| Formula | Space group | System | Method | Remark | Result |
|---|---|---|---|---|---|
| Na₀.₅K₀.₅NbO₃/LaScO₃ heterojunction, pseudomorphic on BiScO₃(001) | - | - | an ML model of a dielectric-dependent hybrid + spin-orbit coupling | this method failed a lab check | conduction band lineup (LaScO₃ measured from K₀.₅Na₀.₅NbO₃) 3.08 eV |
| Li₂PaUO₆ | R3̄, #148 | - | ML-DFT-r2SCAN | - | valence-band hole effective mass 28.8 m0 |
| Ga₀.₁₈₇₅Al₀.₈₁₂₅N/Ga₀.₆₈₇₅In₀.₃₁₂₅N heterojunction, pseudomorphic on AlN(0001) | - | - | ML-HSE06 + spin-orbit coupling | this method failed a lab check | conduction band lineup (In₀.₃₁₂₅Ga₀.₆₈₇₅N measured from Al₀.₈₁₂₅Ga₀.₁₈₇₅N) -1.58 eV |
| Ta5Si11 | C222 | neutral Si vacancy, Si-rich | ML-DFT-r2SCAN | - | E_f 1.36 eV |
| a-Ge–Si–Te–S (21 at.% Ge, 14 at.% Si, 41 at.% Te and 24 at.% S) | - | - | ML-r2SCAN with HSE06's shift | a learned potential made the glass; this method failed a lab check | estimated Tauc band gap 0.82 eV |
| Sr₃CaNb₂O₉ | P6₃/mmc, #194 | - | ML-DFT-r2SCAN | - | shear modulus 45.0 GPa |
| HfMo₂O₈ | C2/c, #15 | neutral missing molybdenum atom, Mo-rich growth conditions | ML-DFT-r2SCAN | - | E_f 11.93 eV |
| Na₇HgAs₈H₄₂F₆ | Cc, #9 | - | ML-DFT-HSE06 | - | estimated Eg 1.98 eV |
| Rh(111)/4H-type SiC(101̄0) interface | - | - | ML-r2SCAN+rVV10 with HSE06 band edges | - | Schottky barrier to the conduction band 1.89 eV |
| FrRbTiSe₃ | P2₁/m, #11 | - | ML-r2SCAN+rVV10 | - | estimated Eg 1.19 eV |
| amorphous Sn54Se20Ga16Zn10 oxide | - | - | ML-r2SCAN+rVV10 | a learned potential made the glass | formation energy E_f -1.69 eV atom⁻¹ |
| amorphous Sb24Ga19Se57 | - | - | ML-r2SCAN+rVV10 | a learned potential made the glass | formation energy E_f -0.38 eV atom⁻¹ |
| Sr₂Mo₂O₇ | R3m, #160 | - | ML-DFT-r2SCAN | - | plasma frequency ωp 3.03 eV |
| BaGe₀.₅Ti₀.₅O₃/PbTi₀.₇₅Sn₀.₂₅O₃ heterojunction, pseudomorphic on BaZr₀.₅Sn₀.₅O₃(001) | - | - | an ML model of a dielectric-dependent hybrid + spin-orbit coupling | this method failed a lab check | conduction band lineup (PbSn₀.₂₅Ti₀.₇₅O₃ measured from BaTi₀.₅Ge₀.₅O₃) -0.59 eV |
| Ta₁₁TcGe₂₄ | I4mm, #107 | - | ML-DFT-r2SCAN | - | plasma frequency ωp 2.35 eV |
| BaSr3S4 | Pm-3m | - | ML-DFT-r2SCAN | - | shear modulus 32.0 GPa |